Within ML-DFT-HSE06, Ag2CdSnS4 [I-4] is found to have a predicted direct gap E_g,dir with spin-orbit coupling included of 1.4 eV.

Within ML-DFT-r2SCAN, Na₃HS [Pm3̄m] is found to have a predicted direct gap E_g,dir with spin-orbit coupling included of 3.9 eV.

Within ML-DFT-r2SCAN, Cs₃PO₄ [Pnma] is found to have a predicted direct gap E_g,dir with spin-orbit coupling included of 4.4 eV.

Nb₂O₅ [Cmcm] was studied in ML-DFT-HSE06, where its predicted direct gap E_g,dir with spin-orbit coupling included equals 4.3 eV.

Within ML-DFT-HSE06, ordered Sr₃Sb₁.₅As₀.₅ [P2₁/c] is found to have a predicted direct gap E_g,dir with spin-orbit coupling included of 1.3 eV.

Within ML-r2SCAN+rVV10, C₇H₁₄Cl₃O₃STe₂ [P1̄] is found to have a predicted direct gap E_g,dir with spin-orbit coupling included of 1.5 eV.

Within ML-DFT-HSE06, AgCeBrI₄ [C2/m] is found to have a predicted direct gap E_g,dir with spin-orbit coupling included of 1.1 eV.

Within ML-DFT-HSE06, Lu₂ThGeBi₂O₁₀ [C2/c] is found to have a predicted direct gap E_g,dir with spin-orbit coupling included of 3.9 eV.

Within ML-DFT-HSE06, Rb₂GeO₂ [P1̄] is found to have a predicted direct gap E_g,dir with spin-orbit coupling included of 2.8 eV.

ordered Cs₀.₄Li₀.₆Br [C2/m] was studied in ML-DFT-HSE06, where its predicted direct gap E_g,dir with spin-orbit coupling included equals 5.6 eV.

Fr₅CuO₂S [P4/mmm] was studied in ML-r2SCAN+rVV10, where its predicted direct gap E_g,dir with spin-orbit coupling included equals 0.7 eV.

RbTa(PO₄)₂ [C2/m] was studied in ML-DFT-HSE06, where its predicted direct gap E_g,dir with spin-orbit coupling included equals 5.0 eV.

CuHg₂PaF₆ [P3̄m1] was studied in ML-r2SCAN+rVV10, where its predicted direct gap E_g,dir with spin-orbit coupling included equals 0.6 eV.

La₂H₂I₃F [P3m1] was studied in ML-DFT-HSE06, where its predicted direct gap E_g,dir with spin-orbit coupling included equals 3.9 eV.

Within ML-r2SCAN+rVV10, Cd3(TeO3)2I2 [C2/m] is found to have a predicted direct gap E_g,dir with spin-orbit coupling included of 3.0 eV.

BeCdTeSe [Cc] was studied in ML-r2SCAN+rVV10, where its predicted direct gap E_g,dir with spin-orbit coupling included equals 1.9 eV.